Estimates from a network trained on simulations.

With ML-r²SCAN, we obtain for CaIr₂GaB (space group Cm) a bare plasma frequency ωpl of 2.46 eV.
With ML-r²SCAN, we obtain for Zr₂MnAl (space group Amm2) a bare plasma frequency ωpl of 2.68 eV.
With ML-r²SCAN, we obtain for Y₂Pt₃AgAs₄ (space group P4̄m2) a bare plasma frequency ωpl of 3.57 eV.
Calculations on FeSnSb (space group P2₁/c) with ML-r²SCAN yield a bare plasma frequency ωpl of 2.57 eV.
With ML-r²SCAN, we obtain for AlGaFe₃Ag₄Pd₃ (space group Pnma) a bare plasma frequency ωpl of 4.35 eV.
With ML-r²SCAN, we obtain for Zn3GaFeNi3 (space group P-6) a bare plasma frequency ωpl of 3.88 eV.
Calculations on CaBa2Rh3O8 (space group R3m) with ML-r²SCAN yield a bare plasma frequency ωpl of 0.74 eV.
With ML-r²SCAN, we obtain for Sr₃TiIrO₇ (space group I4mm) a bare plasma frequency ωpl of 2.14 eV.
Calculations on Mg₅Pd₄Ag (space group P4/mmm) with ML-r²SCAN yield a bare plasma frequency ωpl of 6.72 eV.
Calculations on ScZn₁₁H (space group C2/m) with ML-r²SCAN yield a bare plasma frequency ωpl of 5.35 eV.
With ML-r²SCAN, we obtain for InAu₂ (space group Cmmm) a bare plasma frequency ωpl of 7.80 eV.
Calculations on La₂Pd₃In₅ (space group I4/m) with ML-r²SCAN yield a bare plasma frequency ωpl of 2.88 eV.
With ML-r²SCAN, we obtain for Mg₃Ag₂P₃PdPt₆ (space group P4/mmm) a bare plasma frequency ωpl of 4.10 eV.
Calculations on Ti₂In (space group I4/mmm) with ML-r²SCAN yield a bare plasma frequency ωpl of 2.98 eV.
Calculations on La₂₄Co₂Ni₃RuAu₆ (space group Cmmm) with ML-r²SCAN yield a bare plasma frequency ωpl of 2.02 eV.
Calculations on Zr₈TaNb₅Ir₂Ru₁₂ (space group R3m) with ML-r²SCAN yield a bare plasma frequency ωpl of 3.47 eV.